Estimated by a model fitted to DFT

{"compound": "bulk hexagonal BN", "system": "Ge_B-F_i complex", "method": "ML-HSE06", "binding energy with the Fermi level at the conduction band's bottom [eV]": -1.18}
{"compound": "4H-SiC", "system": "single Cr atom replacing C immediately neighbouring one C atom in an interstitial position", "method": "estimated HSE06", "binding energy, neutral complex from neutral partners [eV]": 1.96}
{"compound": "Hf0.5Zr0.5O2 in hafnia's polar orthorhombic form, with Hf and Zr in alternate (001) planes", "system": "P_Zr-Ti_Hf complex", "method": "ML-predicted HSE06", "binding energy associated with P_Zr(+2) + Ti_Hf(+1) → P_Zr–Ti_Hf(+3) [eV]": 0.28}
{"compound": "β-Ga2O3", "space_group": "C2/m", "system": "Cl on O's site next to Sb on Ga's site", "method": "ML-HSE06", "binding energy with pair and constituents neutral [eV]": 0.05}
{"compound": "alpha-Al2O3", "space_group": "R-3c", "system": "C on Al's site next to Sn on Al's site", "method": "ML-estimated HSE06", "energy lowering upon pairing, C_Al(-1) + Sn_Al(-1) → C_Al–Sn_Al(-2) [eV]": 2.34}
{"compound": "wurtzite GaN", "space_group": "P63mc", "system": "interstitial Ga next to interstitial vanadium (V, which isn't a vacancy)", "method": "ML-estimated HSE06", "pair binding energy for neutral defects (positive = bound) [eV]": 1.84}
{"compound": "bulk 2H-WS2", "system": "vacancy on the S sublattice paired with an interstitial Ni atom at nearest-neighbour distance", "method": "ML-predicted HSE06", "binding energy (Fermi level at the valence band's top) [eV]": 0.71}
{"compound": "zinc-blende SiGe", "space_group": "F-43m", "system": "N occupying one Ge site immediately neighbouring substitutional P on the Si site, an ordered alloy", "method": "estimated HSE06", "binding energy when E_F lies at the valence band's top [eV]": 0.05}